Estimated by a model fitted to DFT

When the Cu–vacancy pair moving on the Si sublattice in SiC (P6_3mc) (4H, q = +1) is calculated with estimated r²SCAN, the migration barrier is 4.14 eV.